formula	symmetry	system	theory	remark	result
amorphous hafnium aluminum silicon oxide (Hf0.5Al0.33Si0.17O1.835)	-	-	ML-r2SCAN with HSE06's shift	a learned potential made the glass; this method failed a lab check	predicted optical gap E_opt from Tauc extrapolation 5.8 eV
SrZn(BO3)F	P1	-	ML-r²SCAN	without LO-TO splitting	highest phonon wavenumber at q = 0 (without LO–TO splitting) 1297 1/cm
amorphous Te-Ag-S (33 at.% Ag and 13 at.% S, balance Te)	-	-	ML-r2SCAN+rVV10	a learned potential made the glass	elastic modulus (E) 32 GPa
calcium palladium silicide Ca6PdSi2	P-62m, #189	(10-10)-oriented surface	ML-r²SCAN	-	surface energy γ 0.7 J m⁻²
cesium lutetium zirconium nitride CsLu3Zr2N6	P-3m1, #164	-	ML-r²SCAN	-	incompressibility 151 GPa
calcium tin oxide Ca3SnO	Pm-3m, #221	Cl-on-O substitution (Cl_O)	an ML model of the study of a defect (r2SCAN, against HSE06's band edges)	further charges may be stable	defect formation energy (DFE) with E_F at the center of the band gap, under defect-favoring growth conditions 1.5 eV
potassium titanium nickel telluride KTi3NiTe8	Pmma, #51	-	ML-r2SCAN+rVV10	-	formation enthalpy -0.8 eV atom⁻¹
VP on Ga2AsSb(001)	-	-	ML-r2SCAN with HSE06 band edges	this method failed a lab check	Schottky barrier to the conduction band 0.2 eV
Pm-3m CoGa(110) grown on Pmn2_1 Cu2HgSiS4(010)	-	-	ML-r2SCAN+rVV10	this method failed a lab check	work of interfacial separation 1.1 J m⁻²
CaLaInGa	F-43m	Ca and Ga on each other's sites, charge: 0	ML-r²SCAN	-	formation energy of a close antisite pair 1.3 eV
Al1 O6 Si1 Ti1 Tl1	I4_1/a, #88	-	ML-r2SCAN+U	-	predicted electronic band gap 4.1 eV
ZrO2/crystalline HfNbC2 interface	-	-	ML-r²SCAN	a learned potential made the glass	rigid work of separation 2.0 J m⁻²
Li3Fe2SbO6	Cm	-	ML-r2SCAN+U	-	valence-band hole effective mass 15 m0
Ti4BiN	Cmcm	(011) surface	ML-r²SCAN	-	surface energy γ 1.3 J m⁻²
samarium scandium oxide (SmScO3)	I4/mcm, #140	neutral Sc vacancy (V_Sc), Sc-rich	ML-r²SCAN	-	E_f 13.2 eV
silver hexaselenohypodiphosphate (Ag2PSe3)	P2_12_12_1, #19	I-on-Se substitution (I_Se)	ML-r2SCAN with HSE06 band edges	further charges may be stable	transition level ε(+/0) measured from the VBM 0.8 eV
Pm-3m HfRu(111) on P6_3/mmc ScAl3C3(0001)	-	-	ML-r2SCAN+rVV10 with HSE06 band edges	this method failed a lab check	Schottky barrier to the conduction band 0.4 eV
Ba13 Na6 O18 Si1	P-1, #2	Ba diffusion via vacancies, ion charge: 2, path: the easiest	ML-HSE06 on a learned potential's paths	-	migration barrier E_m 1.1 eV
Ag(001) on top of FeB-structured ZrSi(210)	-	-	ML-r2SCAN+rVV10	this method failed a lab check	work of separation (WoS) 2.1 J m⁻²
Al2O3/Cr3Ta interface	-	-	ML-r²SCAN	a learned potential made the glass	rigid work of separation 2.7 J m⁻²
WAu11Bi6Al12Te6	P-3	(01-11) surface	ML-RPBE	-	adsorption energy of OOH calculated with the RPBE functional 2.9 eV
titanium tin platinum oxide TiSnPtO6	P4_2nm, #102	-	ML-r²SCAN	without LO-TO splitting	highest phonon wavenumber at q = 0 (without LO–TO splitting) 782 1/cm
PdBi2/1L SnSe2 junction	-	-	ML-r2SCAN+rVV10 with HSE06 band edges	this method failed a lab check	Schottky barrier to the conduction band 0.1 eV
Al10Ge2O19	Cmc21	-	ML-r²SCAN	without LO-TO splitting	highest phonon wavenumber at q = 0 (without LO–TO splitting) 1029 1/cm
NiSbO4	I41md	-	ML-r²SCAN	-	incompressibility 195 GPa
nickel niobium oxide Ni4Nb2O9	Pnna, #52	-	ML-r2SCAN+U+rVV10	-	formation enthalpy -2.0 eV atom⁻¹
Fm-3m VH2(111) grown on Immm CsS(101), fit 2	-	-	ML-r2SCAN+rVV10	this method failed a lab check	work of interfacial separation 0.3 J m⁻²
Ni2Pt3Au intermetallic	P4/mmm, #123	(104)-oriented surface	ML-r²SCAN	-	surface energy γ 1.5 J m⁻²
amorphous As-Te-S (42 at.% Te and 5 at.% S, balance As)	-	-	ML-r2SCAN+rVV10	a learned potential made the glass	density 5.2 g/cc
In(101)/1L ZrS2 junction	-	-	ML-r2SCAN+rVV10 with HSE06 band edges	this method failed a lab check	Schottky barrier to the conduction band 0.3 eV
Ba4PtS3	Cmcm	S vacancy	ML-r2SCAN with HSE06 band edges	further charges may be stable	transition level ε(0/−) measured from the VBM 2.1 eV
NaSbO3/AgSbO3 heterostructure, coherently strained to (001)-oriented LaAlO3	-	-	an ML model of a dielectric-dependent hybrid with spin–orbit coupling	this method failed a lab check	conduction band step from NaSbO3 to AgSbO3 -1.2 eV